- Pb(001) on top of Li2SiO3(100): ML-r²SCAN+rVV10 with HSE06 band edges electron barrier 3.68 eV